BaHf4 [I4/mmm], (100) surface
functional: ML-r2SCAN
work function: 2.81 eV

Ta2Nb2CSN [P-3c1]
functional: ML-r2SCAN
plasma frequency: 4.55 eV

Hf0.47Zr0.29Zn0.17Si0.07O0.877N0.635 glass
functional: ML-r²SCAN with HSE06's shift
remark: a learned potential made the glass; this method failed a lab check
predicted Tauc gap: 3.32 eV

a-ZrO2/LaSr interface
functional: ML-r2SCAN
remark: a learned potential made the glass; this method failed a lab check
effective work function: 3.55 eV

Ba2CaV2Fe3CuF23 [C2/c, no. 15]
functional: ML-r²SCAN+U
remark: without LO-TO splitting
highest zone-center phonon: 620 cm-1

TiGe2Te4 [R-3m]
functional: ML-r²SCAN+rVV10
formation energy: -0.34 eV/atom

Zr2AsSe2 (2L)
functional: ML-r²SCAN+rVV10
remark: this method failed a lab check
work of separation: 0.343 J/m²

I-42m Cu2CdSnTe4(101) on P3221 SiO2(10-10)
functional: ML-r²SCAN+rVV10
remark: this method failed a lab check
work of separation: 1.32 J/m²

Mg4Ta2WAu5 [P4/mmm, no. 123]
functional: ML-r2SCAN
predicted band gap: 0.00 eV

La2Mn5Zn2Bi [P4/mbm, no. 127]
functional: ML-r2SCAN
plasma frequency: 2.11 eV

SrPtRhSi2 [P4/nmm, no. 129], platinum–rhodium anti-site defect pair, charge: 0
functional: ML-r2SCAN
energy to exchange two nearby atoms: 0.24 eV

Cd9Ag6Sb8(3 3 1) [F-43m, no. 216]
functional: ML-r2SCAN
surface energy: 0.44 J/m2

Cs4BeBiAs [P21/m], (10-2) surface
functional: ML-r²SCAN+rVV10
surface energy: 0.21 J/m2

NaLaSe2(01-15) [R-3m, no. 166], from the bulk band edges
functional: ML-HSE06
ionization potential: 5.47 eV

Ag2BeSiS4 [I-4, no. 82], S_Si, under the most favorable growth conditions for the defect
functional: ML-r²SCAN with HSE06 band edges
remark: further charges may be stable
formation energy with Fermi level in mid gap: 2.42 eV

CsRbNaTlN4O12 [P-1, no. 2]
functional: ML-r2SCAN
electron effective mass: 6.1 m_e

Ti3FeO8 [Immm, no. 71]
functional: ML-r2SCAN
shear modulus: 105 GPa

Ca4Sb2S [I4/mmm], (001) surface
functional: ML-r²SCAN+rVV10
surface energy: 0.54 J/m2

SrSnO3/KTaO3 heterostructure on a (001) La0.5Bi0.5ScO3 substrate
functional: an ML model of a dielectric-dependent hybrid+SOC
remark: this method failed a lab check
electron barrier from the first layer into the second: -0.20 eV

Bi2AsPSe4S4 [P-1, no. 2]
functional: ML-HSE06
electronic permittivity: 7.68

EuNiN [Pnma, no. 62], V_N^0, at the N-rich extreme
functional: ML-r2SCAN
formation energy: 2.59 eV

FeNi6Si4 [P-6m2, no. 187]
functional: ML-r2SCAN
resistivity at 300 K: 38.9 μΩ cm

KSc2Os [P4/nmm, no. 129]
functional: ML-r2SCAN
plasma frequency: 2.41 eV

V2RhPd3 [Pmm2], (021) surface
functional: ML-r2SCAN
work function: 4.61 eV

BaPbBr4 [P4/ncc, no. 130]
functional: ML-r²SCAN+rVV10 and HSE06
electronic permittivity: 4.15

ZrTa3Re4 [R3m, no. 160]
functional: ML-r2SCAN
plasma frequency: 3.98 eV

MnPSe3 [R-3]
functional: ML-G0W0 with spin-orbit coupling
predicted band gap: 2.48 eV

C-terminated ζ-Fe2N-type W2C (110)–W (110) interface
functional: ML-r²SCAN+rVV10
remark: this method failed a lab check
work of separation: 4.55 J/m²

La12Co6Ir6Rh5 [P1, no. 1]
functional: ML-r2SCAN
bulk modulus: 92 GPa

Be6BCl3F12 [R3m, no. 160], migration of the beryllium vacancy, ion charge: 2, path: the easiest
functional: ML-r²SCAN on a learned potential's paths
migration barrier: 1.19 eV

SrSm2NiS5(0 0 1) [P4/nmm, no. 129]
functional: ML-r2SCAN
surface energy: 0.57 J/m2

LiAgHg2Se2I2 [P2, no. 3]
functional: ML-r²SCAN+rVV10
shear modulus: 6.9 GPa